Estimated by a model fitted to DFT

{"compound": "BAs", "space_group": "F-43m", "system": "Be migration by the interstitial mechanism, zinc-blende, charge +2", "method": "surrogate HSE06 hybrid DFT", "migration barrier [eV]": 1.07}
{"compound": "SiO2", "space_group": "P3221", "system": "B migration by the interstitial mechanism, α-quartz, charge +1", "method": "ML-r2SCAN meta-GGA", "migration barrier [eV]": 1.38}
{"compound": "Cu2O", "space_group": "Pn-3m", "system": "Si migration by the interstitial mechanism, cuprite, charge -2", "method": "ML-r2SCAN meta-GGA", "migration barrier [eV]": 0.7}
{"compound": "rutile tin dioxide", "space_group": "P4_2/mnm", "system": "V_Sn-mediated Sb_Sn diffusion, -3 charge state", "method": "ML-predicted r2SCAN meta-GGA", "migration barrier [eV]": 3.07}
{"compound": "Al2O3", "space_group": "C2/m", "system": "Mo migration by the interstitial mechanism, θ-phase, charge +4", "method": "surrogate r2SCAN meta-GGA", "migration barrier [eV]": 1.74}
{"compound": "ZrO2", "space_group": "P21/c", "system": "Cl migration by the vacancy mechanism, monoclinic, on O's site, paired with a vacancy of O, charge -1", "method": "estimated r2SCAN meta-GGA", "migration barrier [eV]": 2.86}
{"compound": "zincblende gallium antimonide", "space_group": "F-43m", "system": "migration of the Ni interstitial, +1 charge state", "method": "estimated HSE06 hybrid DFT", "migration barrier [eV]": 0.28}
{"compound": "fcc platinum", "space_group": "Fm-3m", "system": "V_Pt-mediated B_Pt diffusion", "method": "ML-estimated r2SCAN meta-GGA", "migration barrier [eV]": 0.74}